Compound; Space group; Method; Room-temperature resistivity [micro-ohm cm]
hexagonal Bi2Ga; P6/mmm; ML-PBEsol+SOC; 25.2